Formula  Method  Remark  Ideal work of separation [J/m²]
I4/mmm Pt2Si(101) on P63/mmc MoS2(0001)  ML-r2SCAN+rVV10  this method failed a lab check  0.73
Ti2Se(010) [Pnnm]/Pd(111) [Fm-3m] junction  ML-r2SCAN+rVV10  this method failed a lab check  4.07
Fdd2 Sr3As4(110) on Pm-3m LuMg(100)  ML-r2SCAN+rVV10  this method failed a lab check  2.24
Pm-3m Ti3AlN(100) on Pm-3m SrZrO3(100)  ML-r2SCAN+rVV10  this method failed a lab check  2.72
Cu(100) [Fm-3m]/Bi2TeO5(100) [Aem2] junction  ML-r2SCAN+rVV10  this method failed a lab check  0.77
NiO(100) [Fm-3m]/GaN(11-20) [P63mc] junction  ML-r2SCAN+rVV10  this method failed a lab check  2.19
InI(010) [Cmcm]/Mg4Sb2S(001) [I4/mmm] junction  ML-r2SCAN+rVV10  this method failed a lab check  0.46
TaSi2(10-11) [P6422]/Mo3Pb2(001) [I4/mmm] junction  ML-r2SCAN+rVV10  this method failed a lab check  1.21
TiAl3(112) [I4/mmm]/CuAu3(111) [Pm-3m] junction  ML-r2SCAN+rVV10  this method failed a lab check  3.06
PbI2(0001) [P63mc] [4H polytype]/Ta2O5(100) [C2/c] junction  ML-r2SCAN+rVV10  this method failed a lab check  0.24
I4/mmm Sr4As2O(001) on F-43m BP(110)  ML-r2SCAN+rVV10  this method failed a lab check  0.74
NbN(10-10) [P-6m2]/Cu3Sn(100) [Pmmn] junction  ML-r2SCAN+rVV10  this method failed a lab check  1.54
ScAl3(111) [Pm-3m]/CdS(110) [F-43m] junction, fit 2  ML-r2SCAN+rVV10  this method failed a lab check  1.07
SrRuO3(010) [Pnma]/MoN(10-10) [P63mc] junction  ML-r2SCAN+rVV10  this method failed a lab check  3.66
LiCl(100) [Fm-3m]/Ge(111) [Fd-3m] junction, fit 3  ML-r2SCAN+rVV10  this method failed a lab check  0.30
Pm-3m TbMg(110) on Fm-3m BaS(100)  ML-r2SCAN+rVV10  this method failed a lab check  0.78
ZrB2(11-20) [P6/mmm]/ZnSb(001) [Pbca] junction  ML-r2SCAN+rVV10  this method failed a lab check  2.08
CaZnF4(101) [I41/a]/Ta3N5(001) [Cmcm] junction  ML-r2SCAN+rVV10  this method failed a lab check  1.91
NbRh3(110) [Pm-3m]/GaAs(111)A [F-43m] junction, fit 2  ML-r2SCAN+rVV10  this method failed a lab check  3.39
CdSe(11-20) [P63mc]/Cu2CdGeTe4(110) [I-42m] junction  ML-r2SCAN+rVV10  this method failed a lab check  0.47
CoSi(110) [P213]/ZrO2(001) [P42/nmc] junction, fit 2  ML-r2SCAN+rVV10  this method failed a lab check  1.12
BaSe(100) [Fm-3m]/CdP2(100) [Pna21] junction  ML-r2SCAN+rVV10  this method failed a lab check  0.54
Co(100) [Fm-3m]/Ru(0001) [P63/mmc] junction  ML-r2SCAN+rVV10  this method failed a lab check  4.92
MoSe2(0001) [P63/mmc]/InGaSb2(100) [P-4m2] [zincblende (110)] junction, fit 2  ML-r2SCAN+rVV10  this method failed a lab check  0.23
Cu15Si4(100) [I-43d]/CrN(100) [Fm-3m] junction  ML-r2SCAN+rVV10  this method failed a lab check  1.94
LiI(100) [Fm-3m]/SrBiO3(011) [P21/c] junction  ML-r2SCAN+rVV10  this method failed a lab check  0.73
Bi(0001) [R-3m]/BaMg2P2(0001) [P-3m1] junction  ML-r2SCAN+rVV10  this method failed a lab check  0.49
ZnAs(010) [Pbca]/K2Pt(110) [Fm-3m] junction  ML-r2SCAN+rVV10  this method failed a lab check  1.09
Pm-3m TiRe(110) on I23 Bi12SiO20(110), fit 2  ML-r2SCAN+rVV10  this method failed a lab check  2.87
Fm-3m NaCl(100) on Fm-3m Au(111)  ML-r2SCAN+rVV10  this method failed a lab check  0.47
PdTe2(0001) [P-3m1]/Th3N4(0001) [R-3m] junction  ML-r2SCAN+rVV10  this method failed a lab check  0.63
P-3m1 CaZn2P2(0001) on I-4 Cu2ZnSnSe4(100)  ML-r2SCAN+rVV10  this method failed a lab check  0.48